Output of a DFT surrogate for possibly hypothetical materials:

ML-r2SCAN with spin–orbit coupling run on CsNaLiBr3 (space group P21/m) finished: valence-band spin-splitting coefficient α = 0.000 eV Å
ML-r2SCAN with spin–orbit coupling run on Ba2ScAgTe4 (space group P2/m) finished: valence-band spin-splitting coefficient α = 0.000 eV Å